Ag$_4$CuPd$_4$ (space group P1) by ML-r2SCAN+rVV10 -> predicted band gap 0.00 eV
LiSr2(SO4)(SeO4)(OH) (space group P3121), (10-11) surface by ML-r2SCAN -> ionization potential 6.48 eV
amorphous Nb53Te27Si20 oxide by ML-r2SCAN+rVV10 (remark: a learned potential made the glass) -> elastic modulus (E) 60 GPa
La$_2$MgNi$_2$ (space group Cmmm) by ML-r2SCAN -> Drude plasma energy ħΩ_p 3.68 eV